| crystal | space group | functional | result |
|---|---|---|---|
| Sc₄Ru₃Au | P4/mmm | ML-r2SCAN meta-GGA | ε2^inter(0.5 eV) 62 |
| Ti₅Cu₈Ge₂SbAs | R3m | ML-r2SCAN meta-GGA | unscreened plasma energy of the conduction electrons 2.0 eV |
| TcAlC₂ | P6₃/mmc | ML-r2SCAN meta-GGA | mean atomic volume 9.6 Å^3/atom |
| RhInO₃ | P6₃/mmc | ML-r2SCAN+U shifted to the HSE06 gap | direct optical absorption onset E_onset at 1 μm⁻¹ 3.1 eV |